formula; symmetry; theory; remark; maximum zone-center phonon frequency (no LO-TO splitting) [1/cm]
BeCd₄S₅; I4̄m2; ML-HSE06; without LO-TO splitting; 494
Ba2In(CO3)3F; P21/m; ML-r2SCAN; without LO-TO splitting; 1562
TaSb₃O₇; P1̄; ML-r2SCANh; without LO-TO splitting; 896
InNaF₄; Pbcn; ML-r2SCAN+rVV10; without LO-TO splitting; 538
Ti₄GeC₃; P6₃/mmc; ML-r2SCAN; without LO-TO splitting; 690
TlAsSe₂S₂; P1̄; ML-r2SCAN+rVV10; without LO-TO splitting; 419
KCd(NO2)3; R3; ML-r2SCAN; without LO-TO splitting; 1380
SrAu2(SO4)4; C2/c; ML-r2SCAN; without LO-TO splitting; 1319